Estimates, from a fitted model

# ML-estimated volume per atom [Å³]; ML-estimated formation enthalpy [eV/atom]; ML-estimated thermal conductivity k [W/mK]
Cs7SrSb3F24 20.2 -2.94 0.80
SrTi5O11 11.40 -3.33 2.00
InCl3 26.5 -1.40 1.69
TiP2H2CO8 11.90 -2.13 2.38
La4.98Pr0.02Sn3Cl 30.5 -1.15 0.97
Rb3GaAs2 35.9 -0.57 0.96
Mn6V3Ga2Si3Rh3 13.33 -0.50 5.1
CaH4C2Se2N2O2 14.37 -0.79 1.55